film of rhombohedral MoS2 (0001) on Ba3As2O8 (0001) | ML-r2SCAN+rVV10 with HSE06 band edges | VBO (MoS2 − Ba3As2O8): 0.33 eV